Within ML-r2SCAN, the (2-11) surface of HfY9N9 [P1] is found to have a surface energy γ of 1.20 J m-2.